# Estimates from a network trained on simulations for materials that may not exist (not first-principles results)

Within ML-r²SCAN, the DyLiO2 (101) surface [I41/amd] (remark: 4f levels left out) is found to have a predicted electronic band gap of the surface of 4.22 eV.